formula	space group	method	room-temperature resistivity [μΩ·cm]
Ni3Pt4Al	I4/mmm, no. 139	ML-GGA-PBEsol	14.3
MgTi4N5	I4/m	ML-GGA-PBEsol	20.1
Y7Pd2S2	Imm2, no. 44	ML-PBEsol+SOC	144
Zr4Sc6Cu6Ni5Ag4	I4/mmm, no. 139	ML-GGA-PBEsol	40.9